Machine-learning estimates, not calculations

zirconia (space group P42/nmc), Va_O-mediated S_O diffusion, tetragonal, doubly positive
functional: estimated HSE06
migration barrier: 1.63 eV

AlN (space group P63mc), Sc migration by the interstitial mechanism, wurtzite, charge +3
functional: ML-r²SCAN
migration barrier: 1.9 eV